Machine-learning estimates, not calculations

* Cr2AlC (0001)/MgIn2S4 (100) junction: ML-predicted r2SCAN+rVV10 (remark: this method failed a lab check: work of separation) interface separation energy 2.61 J/m2
* Im-3m Nb(110) on Cmcm SrSn(010): ML-predicted r2SCAN+rVV10 interface separation energy 1.54 J/m2
* I41/amd Sn(100) on P6/mmm ScB2(10-11): ML-predicted r2SCAN+rVV10 interface separation energy 1.86 J/m2
* TiAl (001)/AlP (111)B junction: ML-predicted r2SCAN+rVV10 (remark: this method failed a lab check: work of separation) interface separation energy 3.74 J/m2
* Cmcm ScGe(111) on P6/mmm ZrB2(0001): ML-predicted r2SCAN+rVV10 interface separation energy 3.33 J/m2
* Sn (100)/NbB2 (11-20) junction: ML-predicted r2SCAN+rVV10 interface separation energy 1.92 J/m2
* Fe3Al (111)/Ru5Si3 (010) junction: ML-predicted r2SCAN+rVV10 interface separation energy 4.42 J/m2
* P63/mmc Ti(0001) on Fm-3m HfB12(111): ML-predicted r2SCAN+rVV10 interface separation energy 8.65 J/m2